Regarding CsBaAsS<sub>3.9</sub>O<sub>0.1</sub>, its ML-estimated direct band gap is 3.02 eV. Regarding Na<sub>4</sub>LuFe<sub>3</sub>S<sub>8</sub>, its ML-estimated direct band gap is 1.91 eV. Regarding Ta<sub>0.5</sub>Hf<sub>0.5</sub>N<sub>0.27</sub>O<sub>1.73</sub>, its ML-estimated direct band gap is 3.00 eV.